Values estimated by a neural network for materials that may not exist

* amorphous Si63C32N5 at 2.330 g/cm³: ML-DFT-r2SCAN (remark: a learned potential made the glass) static dielectric constant 14.7
* amorphous Ag oxynitride with 35% N: ML-DFT-r2SCAN (remark: a learned potential made the glass) static dielectric constant 19.3
* amorphous Te75Fe25 oxynitride with 25% N: ML-DFT-r2SCAN (remark: a learned potential made the glass) static dielectric constant 20.1
* amorphous W80Co15Al5 oxynitride with 42% N: ML-DFT-r2SCAN (remark: a learned potential made the glass) static dielectric constant 16.3
* amorphous Se₃₇As₃₅S₂₈: ML-DFT-r2SCAN (remark: a learned potential made the glass) static dielectric constant 9.6
* amorphous Zr₀.₅₁Al₀.₂₁Mg₀.₁₅B₀.₁₃O₀.₉₁N₀.₅₁: ML-DFT-r2SCAN (remark: a learned potential made the glass) static dielectric constant 18.8
* amorphous Si₃₈S₃₂Ge₃₀: ML-DFT-r2SCAN (remark: a learned potential made the glass) static dielectric constant 12.9
* amorphous SiO₂–GeO₂–Al₂O₃–B₂O₃ (51.5 mol% SiO₂, 31.6 mol% GeO₂, 9.9 mol% Al₂O₃, 7 mol% B₂O₃): ML-DFT-r2SCAN (remark: a learned potential made the glass) static dielectric constant 4.69
* amorphous P₄₂Te₄₂Ge₁₆: ML-DFT-r2SCAN (remark: a learned potential made the glass) static dielectric constant 23.4
* amorphous Si54Al25Zr21 oxynitride with 48% N: ML-DFT-r2SCAN (remark: a learned potential made the glass) static dielectric constant 10.9
* amorphous P82Al10Ti4La4 oxide: ML-DFT-r2SCAN (remark: a learned potential made the glass) static dielectric constant 5.74
* amorphous HfO₂-Al₂O₃-Y₂O₃ (molar ratio 88.9:8.9:2.2): ML-DFT-r2SCAN (remark: a learned potential made the glass) static dielectric constant 17.7